# Predictions of a model fitted to DFT for known or invented materials

With ML-hybrid DFT (HSE06), we obtain for CePbCa$_{2}$O$_{6}$ (R$\bar{3}$) (remark: without LO-TO splitting) a highest Γ-point phonon frequency of 653 cm⁻¹.

With ML-DFT (r2SCAN), we obtain for triclinic Fe<sub>2</sub>Al<sub>13</sub> (P-1, #2) (remark: without LO-TO splitting) a highest Γ-point phonon frequency of 424 cm⁻¹.